Learned estimates of DFT results for known or invented materials (not first-principles results):

At the ML-r2SCAN meta-GGA level, Zr2TiRh [P4/mmm] shows an ε2 at 3 eV excluding the intraband (Drude) term of 13.1.
At the ML-r2SCAN meta-GGA level, ScSn5Ta [No. 123] shows an ε2 at 3 eV excluding the intraband (Drude) term of 19.2.
According to ML-r2SCAN meta-GGA, Mg2Ga2Zn [Immm] has an ε2 at 3 eV excluding the intraband (Drude) term of 15.7.
At the ML-r2SCAN meta-GGA level, Ni6Cu5Ge [Immm] shows an ε2 at 3 eV excluding the intraband (Drude) term of 9.3.
At the ML-r2SCAN meta-GGA level, Ni5V4 [No. 139] shows an ε2 at 3 eV excluding the intraband (Drude) term of 25.6.
At the ML-r2SCAN meta-GGA level, Ge4SiTe2 [No. 140] shows an ε2 at 3 eV excluding the intraband (Drude) term of 20.4.
According to ML-r2SCAN meta-GGA, Ca2Sc3Se6 [No. 2] has an ε2 at 3 eV excluding the intraband (Drude) term of 2.25.
According to ML-r2SCAN meta-GGA, Ni12Sn3Ta [No. 123] has an ε2 at 3 eV excluding the intraband (Drude) term of 12.3.